Calculated results with some random noise added

Task: estimate the approximate DFT-HSE06 result for a Sc atom occupying a Hf lattice site next to a Ti atom occupying a Hf lattice site in baddeleyite-type hafnium dioxide.
Answer: (3-/2-) CTL above the VBM 5.36 eV

Q: What does approximate DFT-HSE06 give for a F atom occupying an O lattice site next to a N atom occupying an O lattice site in theta-aluminium oxide (C2/m, #12)?
A: The E$_{b}$ (energy released on pairing) for F$_\text{O}$[+] + N$_\text{O}$[-] → (F$_\text{O}$-N$_\text{O}$)[0] is 1.24 eV.

Task: estimate the approximate DFT-HSE06 result for an Y atom occupying an Al lattice site next to a Zr atom occupying an Al lattice site in wurtzite aluminium nitride (P6$_{3}$mc, #186).
Answer: (-/0) CTL above the VBM 5.29 eV